Formula; Functional; ρ_mass [g/cm³]
amorphous As55Ta45 oxide; an ML model of a learned potential; 5.04
amorphous 89.5SiO2-6.1La2O3-4.4Ta2O5 (mol%); an ML model of a learned potential; 3.01
amorphous Sb20Te66Se14; an ML model of a learned potential; 5.84
amorphous Se61Sc26Mg13 oxide; an ML model of a learned potential; 3.63
amorphous 69.3GeO2-30.7Al2O3 (mol%); an ML model of a learned potential; 3.30
amorphous Ga21Te10Se69; an ML model of a learned potential; 4.58
amorphous Si53Al29Y12Ti6 oxynitride with 36% N; an ML model of a learned potential; 3.16
amorphous As40Si11Se30Te19; an ML model of a learned potential; 4.26
amorphous O63Ta19Si18 oxide; an ML model of a learned potential; 4.29
amorphous Sb36Al7Se32Te25; an ML model of a learned potential; 5.35
amorphous Si82La18 oxynitride with 22% N; an ML model of a learned potential; 3.27
amorphous Ga31Ge18S51; an ML model of a learned potential; 3.55